Approximate values from a learned model for real and hypothetical materials (not simulated directly).

ML-r²SCAN run on Gd3Ir3O11 (Pn-3) finished: volume scaling exponent of the magnetic moment = 0.04
ML-r²SCAN+U run on MoZr₂Ba₃O₉ (C2/m) finished: volume scaling exponent of the magnetic moment = 0.34
ML-r²SCAN+U run on Mo₃K₇O₁₃ (P1̄) finished: volume scaling exponent of the magnetic moment = 0.02
ML-r²SCAN+U run on Mo₅Li₁₂O₁₇ (P1̄) finished: volume scaling exponent of the magnetic moment = 0.31
ML-r²SCAN+U run on ReCoLa₂Se₆ (P1̄) finished: volume scaling exponent of the magnetic moment = 0.33
ML-r²SCAN+U run on CoIrSr₂O₆ (I4/m) finished: volume scaling exponent of the magnetic moment = 0.12
ML-r²SCAN run on NiGa₅Cr₁₂Zn₁₀ (Pmmm) finished: volume scaling exponent of the magnetic moment = 0.92
ML-r²SCAN run on RuZrC (P6̄2m) finished: volume scaling exponent of the magnetic moment = 5.03
ML-r²SCAN+rVV10 run on Ge₈H₁₂CoN₂O₄S (Pmc2₁) finished: volume scaling exponent of the magnetic moment = 0.00
ML-r²SCAN+U run on Cu4Sc4O9 (P21/m) finished: volume scaling exponent of the magnetic moment = 0.17
ML-r²SCAN+rVV10 run on Ga₄MnMgSe₈ (C2) finished: volume scaling exponent of the magnetic moment = 0.06
ML-r²SCAN run on V₆ZrGe₄ (R3̄m) finished: volume scaling exponent of the magnetic moment = 9.23